Machine-learning estimates, not calculations

- CuAlS2(110) covered by Pt3Te4(0001): estimated r2SCAN+rVV10 (remark: this method failed a lab check: work of separation) work of separation per unit area 0.3 J m-2
- Sr(10-10) covered by Mg(0001): estimated r2SCAN+rVV10 work of separation per unit area 1 J m-2